{"formula": "Ti₂RuAl₃", "sg": "P6₃/mmc", "xc": "ML-r2SCAN", "longitudinal wave velocity [km/s]": 7.4}
{"formula": "Zn₂Cu₂ZrSe₅", "sg": "C2/m", "xc": "ML-r2SCAN+rVV10", "longitudinal wave velocity [km/s]": 3.9}
{"formula": "Zr6H6SrN8O4", "sg": "C2/c", "xc": "ML-r2SCAN+rVV10", "longitudinal wave velocity [km/s]": 5.8}
{"formula": "Sc₁₄Ti₉GeS₇O₃₄", "sg": "P3̄m1", "xc": "ML-r2SCAN", "longitudinal wave velocity [km/s]": 7.4}
{"formula": "Zr4FeSn3", "sg": "P4/mmm", "xc": "ML-r2SCAN", "longitudinal wave velocity [km/s]": 4.8}
{"formula": "Ru₂FeIrN", "sg": "Pmm2", "xc": "ML-r2SCAN", "longitudinal wave velocity [km/s]": 6.2}
{"formula": "Cu₂TiAl", "sg": "P4/mmm", "xc": "ML-r2SCAN", "longitudinal wave velocity [km/s]": 6.1}
{"formula": "OsN₂ (osmium dinitride)", "sg": "R3̄", "xc": "ML-r2SCAN", "longitudinal wave velocity [km/s]": 7.1}
{"formula": "Ti₂V₆SiBi₂P₄", "sg": "Amm2", "xc": "ML-r2SCAN", "longitudinal wave velocity [km/s]": 5.2}
{"formula": "Mn₅Bi₇", "sg": "I4mm", "xc": "ML-r2SCAN", "longitudinal wave velocity [km/s]": 2.5}
{"formula": "Sr₂PdInPt₆", "sg": "P2₁/c", "xc": "ML-r2SCAN", "longitudinal wave velocity [km/s]": 3.8}
{"formula": "Zr₃Ni₂RhGe₃", "sg": "P6̄2m", "xc": "ML-r2SCAN", "longitudinal wave velocity [km/s]": 5.8}
{"formula": "YScAlCuSe₄", "sg": "I4̄2d", "xc": "ML-r2SCAN", "longitudinal wave velocity [km/s]": 4.4}
{"formula": "SrAu₂ScGe", "sg": "I4̄m2", "xc": "ML-r2SCAN", "longitudinal wave velocity [km/s]": 3.5}
{"formula": "PrNbGe", "sg": "P6₃mc", "xc": "ML-r2SCAN", "longitudinal wave velocity [km/s]": 4.5}
{"formula": "Zr18Cu3SnGe2", "sg": "R-3m", "xc": "ML-r2SCAN", "longitudinal wave velocity [km/s]": 4.8}
{"formula": "Ce5InS4", "sg": "I4/m", "xc": "ML-r2SCAN", "longitudinal wave velocity [km/s]": 4.5}
{"formula": "Sr₂PtCu₃Al₄", "sg": "P4̄m2", "xc": "ML-r2SCAN", "longitudinal wave velocity [km/s]": 4.5}
{"formula": "Sr2Ta6O15(SeO3)2", "sg": "C2/m", "xc": "ML-r2SCAN", "longitudinal wave velocity [km/s]": 5.3}
{"formula": "Ho₉Nb₃FeMo₂Pt₆", "sg": "P4/mmm", "xc": "ML-r2SCAN", "longitudinal wave velocity [km/s]": 3.9}
{"formula": "C₆H₁₀Cl₄O₄", "sg": "P1̄", "xc": "ML-r2SCAN+rVV10", "longitudinal wave velocity [km/s]": 3.5}
{"formula": "Al₁₂Fe₅Si₄Ge₄", "sg": "C2/m", "xc": "ML-r2SCAN", "longitudinal wave velocity [km/s]": 7.1}
{"formula": "Cs₂ThCu₄B₂S₈", "sg": "R3̄", "xc": "ML-r2SCAN+rVV10", "longitudinal wave velocity [km/s]": 3.5}
{"formula": "Li₂CdSiSe₄", "sg": "Pm", "xc": "ML-r2SCAN", "longitudinal wave velocity [km/s]": 3.6}